Estimated by a model fitted to DFT

At the ML-predicted r2SCAN+rVV10 level, P-3m1 PtSe2(0001) on P42/mnm IrO2(101) shows a work of separation (WoS) of 0.65 J/m².

At the ML-predicted r2SCAN+rVV10 level, a film of Ni₃S₂ (101̄1) (R32) on CsGeI₃ (112̄0) (R3m) (remark: this method failed a lab check: work of separation) shows a work of separation (WoS) of 0.41 J/m².

At the ML-predicted r2SCAN+rVV10 level, a film of HfB₂ (101̄1) (P6/mmm) on SrSn (111) (Cmcm) shows a work of separation (WoS) of 1.73 J/m².

According to ML-predicted r2SCAN+rVV10, P-3m1 NiTe2(0001) on P63/mmc Na3As(10-10) (remark: this method failed a lab check: work of separation) has a work of separation (WoS) of 0.5 J/m².

According to ML-predicted r2SCAN+rVV10, Pnnm CrB4(101) on R-3m LiPb(10-11) has a work of separation (WoS) of 1.67 J/m².

At the ML-predicted r2SCAN+rVV10 level, a film of Nb₃Pt (110) (Pm3̄n) on Ca₂Ge (011) (Pnma) (remark: this method failed a lab check: work of separation) shows a work of separation (WoS) of 2.51 J/m².

According to ML-predicted r2SCAN+rVV10, a film of TiW (111) (Fd3̄m) [bcc (111)] on InS (101) (Pnnm) (remark: this method failed a lab check: work of separation) has a work of separation (WoS) of 3.01 J/m².

At the ML-predicted r2SCAN+rVV10 level, a film of SnO (001) (P4/nmm) on CaZrO₃ (100) (Pnma) shows a work of separation (WoS) of 0.46 J/m².

According to ML-predicted r2SCAN+rVV10, Fd-3m LaRu2(111) on Pnma GeSe(100) (remark: this method failed a lab check: work of separation) has a work of separation (WoS) of 2.09 J/m².

At the ML-predicted r2SCAN+rVV10 level, a film of NbO (100) (Pm3̄m) on YB₂ (112̄0) (P6/mmm) shows a work of separation (WoS) of 3.07 J/m².

According to ML-predicted r2SCAN+rVV10, a film of BaSiO₃ (001) (P2₁2₁2₁) on InGaN₂ (010) (Pmc2₁) [wurtzite (10-10)] has a work of separation (WoS) of 1.5 J/m².

At the ML-predicted r2SCAN+rVV10 level, a film of Pt (111) (Fm3̄m) on Ni₂Ge (001) (Pnma) shows a work of separation (WoS) of 4.15 J/m².

At the ML-predicted r2SCAN+rVV10 level, I4/mmm TiAl3(101) on C2/c GdNbO4(010) (remark: this method failed a lab check: work of separation) shows a work of separation (WoS) of 1.66 J/m².

At the ML-predicted r2SCAN+rVV10 level, a film of Rh (100) (Fm3̄m) on TmIn₃ (110) (Pm3̄m) shows a work of separation (WoS) of 3.67 J/m².

At the ML-predicted r2SCAN+rVV10 level, P63/m LaBr3(10-10) on P-3m1 ZrSe2(0001) shows a work of separation (WoS) of 0.18 J/m².

At the ML-predicted r2SCAN+rVV10 level, a film of LaPd₃ (100) (Pm3̄m) on SiC₂N₄ (100) (Pn3̄m) (remark: this method failed a lab check: work of separation) shows a work of separation (WoS) of 1.84 J/m².

At the ML-predicted r2SCAN+rVV10 level, the Hf (0001)–TaB (101) interface (remark: this method has passed no lab check, and failed one on pairs that react) shows an interfacial cleavage energy of 4.3 J/m².

At the ML-predicted r2SCAN+rVV10 level, a film of Co (111) (Fm3̄m) on MgBr₂ (0001) (P3̄m1) (remark: this method failed a lab check: work of separation) shows a work of separation (WoS) of 0.29 J/m².

At the ML-predicted r2SCAN+rVV10 level, a film of Nb₂B₃ (010) (Cmcm) on NiGe (001) (Pnma) shows a work of separation (WoS) of 3.55 J/m².

According to ML-predicted r2SCAN+rVV10, F-43m GaAs(100) on Fm-3m LiBr(100) has a work of separation (WoS) of 0.46 J/m².

According to ML-predicted r2SCAN+rVV10, a film of NbRu (110) (P4/mmm) on Sr (101̄1) (P6₃/mmc) has a work of separation (WoS) of 2.06 J/m².

At the ML-predicted r2SCAN+rVV10 level, a film of SrO (100) (Fm3̄m) on Cs₂S (100) (Pnma) shows a work of separation (WoS) of 0.3 J/m².

At the ML-predicted r2SCAN+rVV10 level, a film of GaAs (111)B (F4̄3m) on Cu₂HgSiSe₄ (010) (Pmn2₁) shows a work of separation (WoS) of 0.52 J/m².

At the ML-predicted r2SCAN+rVV10 level, a film of GaN (112̄0) (P6₃mc) on CaHBr (001) (P4/nmm) shows a work of separation (WoS) of 0.55 J/m².

At the ML-predicted r2SCAN+rVV10 level, a film of Zr (0001) (P6₃/mmc) on TiSb₂ (110) (I4/mcm) shows a work of separation (WoS) of 3.46 J/m².

According to ML-predicted r2SCAN+rVV10, a film of TiTc (111) (Pm3̄m) on TaB (010) (Cmcm) has a work of separation (WoS) of 5.72 J/m².

At the ML-predicted r2SCAN+rVV10 level, a film of HfRu (111) (Pm3̄m) on Ti₂GaC (0001) (P6₃/mmc) shows a work of separation (WoS) of 4.62 J/m².

At the ML-predicted r2SCAN+rVV10 level, a film of Ti₃O (0001) (P3̄1c) on Ni₃Ge (110) (Pm3̄m) shows a work of separation (WoS) of 5.5 J/m².

At the ML-predicted r2SCAN+rVV10 level, I4/mmm WSi2(001) on P63/mmc Ti2AlC(0001) shows a work of separation (WoS) of 4.84 J/m².

According to ML-predicted r2SCAN+rVV10, a film of ZrW₂ (110) (Fd3̄m) on Cu₃TaSe₄ (110) (P4̄3m) (remark: this method failed a lab check: work of separation) has a work of separation (WoS) of 2.74 J/m².

According to ML-predicted r2SCAN+rVV10, P63/mmc Hf(10-11) on P-3m1 BaMg2Sb2(0001) (remark: this method failed a lab check: work of separation) has a work of separation (WoS) of 1.72 J/m².

At the ML-predicted r2SCAN+rVV10 level, a film of Nb (110) (Im3̄m) on CsS (011) (Immm) (remark: this method failed a lab check: work of separation) shows a work of separation (WoS) of 1.79 J/m².